Values estimated by a neural network (not calculations).

ML-r2SCAN+rVV10 predicts that Sr(001) on AlF3(01−12) (rhombohedral trifluoride structure) (remark: this method failed a lab check) has a work of interfacial separation per unit area of 1.10 J/m^2.

ML-r2SCAN gives K<sub>3</sub>OsNb<sub>2</sub>O<sub>9</sub> [Ama2, No. 40] a predicted E<sub>gap</sub> of 0.45 eV.